# A fitted model's guesses for materials that may not exist

Calculations on Bi₆Ti₃WO₁₈ [P2₁2₁2₁, #19] with ML-r2SCAN yield an energy of formation of -2.14 eV/atom.